Machine-learning estimates, not calculations

Q: What does ML-HSE06 give for the Ca_Hf substitutional defect with one Li atom in an interstitial position as its nearest neighbour in polar orthorhombic HfO2 (remark: shallow levels aren't counted)?
A: The energy of the -1/-3 transition above the valence band top is 5.79 eV.